These calculated values have been blurred a little, so none is exact

Task: estimate the approximate HSE06 result for the lithium interstitial next to a hafnium monovacancy in monoclinic HfO2 (remark: the host may rearrange around v_Hf–Li_i(+1)).
Answer: (1−/1+) level relative to the valence band maximum 1.29 eV

Task: estimate the approximate HSE06 result for a substitutional zinc dopant next to a substitutional aluminum dopant in Si.
Answer: E_bind (positive means attraction) for Al(Si)[1−] + Zn(Si)[0] ⇌ (Al(Si)-Zn(Si))[1−] 0.81 eV

Task: estimate the approximate r2SCAN result for lithium hopping between interstitial positions in rutile TiO2 (q=+1) (remark: The lowest form's or the saddle's largest moves, in the smaller cell and then in HSE06, add up to over 0.8 Å, so HSE06's value is less sure).
Answer: migration barrier along [0 0 1] 0.39 eV

Task: estimate the approximate HSE06 result for fluorine replacing oxygen next to aluminum replacing gallium in InGaZnO4 (P2/m) (an ordered alloy).
Answer: E_bind (positive means attraction) for neutral defects 0.46 eV

Q: What does approximate HSE06 give for K on Sn's site next to K on Sn's site in α-SnO (P4/nmm)?
A: The E_bind (positive means attraction) for neutral defects is -0.38 eV.

Task: estimate the approximate HSE06 result for the hydrogen interstitial next to boron replacing carbon in 3C-SiC (F-43m).
Answer: E_bind (positive means attraction) for B(C)[0] + H(i)[1+] ⇌ (B(C)-H(i))[1+] 0.43 eV

Q: What does approximate HSE06 give for lanthanum replacing zirconium next to aluminum replacing hafnium in HfZrO4 (Pc) (an ordered alloy) (remark: the host may rearrange around Al_Hf–La_Zr(+1); a lower state of Al_Hf–La_Zr(+1) may be missing; Al_Hf–La_Zr(0) can rearrange into a lower defect; the host may rearrange around Al_Hf–La_Zr(0); Al_Hf–La_Zr can rearrange into a lower defect)?
A: The (0/1+) level relative to the valence band maximum is 0.5 eV.

Q: What does approximate HSE06 give for Mg on C's site next to interstitial C in C (Fd-3m) (remark: Mg_C–C_i(+1) has rearranged away from the named sites)?
A: The (1−/1+) level relative to the valence band maximum is 2.74 eV.